Machine-learning estimates, not calculations

According to ML-estimated r²SCAN+rVV10, an ErMg (110)/Ni$_2$Ge (100) junction has a work of separation W$_{sep}$ of 3.19 J/m2.
At the ML-estimated r²SCAN+rVV10 level, a HoMg (110)/Nb (110) junction shows a work of separation W$_{sep}$ of 2.9 J/m2.
At the ML-estimated r²SCAN+rVV10 level, a LuMg (111)/ThN (111) junction shows a work of separation W$_{sep}$ of 2.11 J/m2.
According to ML-estimated r²SCAN+rVV10, a MgPd (111)/ScPt$_3$ (100) junction has a work of separation W$_{sep}$ of 3.4 J/m2.
At the ML-estimated r²SCAN+rVV10 level, a TbZn (110)/HfSi (210) junction shows a work of separation W$_{sep}$ of 2.44 J/m2.
According to ML-estimated r²SCAN+rVV10, a CrSb (0001)/In (101) junction has a work of separation W$_{sep}$ of 1.58 J/m2.
According to ML-estimated r²SCAN+rVV10, I4/mmm Gd2BiO2(103) on Fm-3m KF(100) (remark: this method failed a lab check: work of separation) has a work of separation W$_{sep}$ of 0.56 J/m2.
At the ML-estimated r²SCAN+rVV10 level, P63/mmc Mg(10-10) on C2/m CuAl(10-1) shows a work of separation W$_{sep}$ of 1.84 J/m2.
At the ML-estimated r²SCAN+rVV10 level, I4/mmm ZrAl3(001) on Im-3m V(110) shows a work of separation W$_{sep}$ of 4.01 J/m2.
According to ML-estimated r²SCAN+rVV10, P-4m2 HgCdTe2(001) [zincblende (100)] on Fm-3m RbF(100) has a work of separation W$_{sep}$ of 0.24 J/m2.
At the ML-estimated r²SCAN+rVV10 level, P4/mmm FePd(101) on P6222 NbSi2(10-10) shows a work of separation W$_{sep}$ of 3.66 J/m2.
According to ML-estimated r²SCAN+rVV10, a LaRh$_2$ (100)/PrMg$_2$ (100) junction has a work of separation W$_{sep}$ of 2.86 J/m2.
At the ML-estimated r²SCAN+rVV10 level, a CoGa (110)/LaInO$_3$ (001) junction (remark: this method failed a lab check: work of separation) shows a work of separation W$_{sep}$ of 1.71 J/m2.
According to ML-estimated r²SCAN+rVV10, a HgCdTe$_2$ (001) [zincblende (100)]/DyNiSb (110) junction has a work of separation W$_{sep}$ of 1.11 J/m2.
At the ML-estimated r²SCAN+rVV10 level, a Fe$_4$N (110)/LaFeO$_3$ (100) junction (remark: this method failed a lab check: work of separation) shows a work of separation W$_{sep}$ of 2.16 J/m2.
According to ML-estimated r²SCAN+rVV10, a PrCd (100)/ε-GaSe (0001) junction (remark: this method failed a lab check: work of separation) has a work of separation W$_{sep}$ of 1.5 J/m2.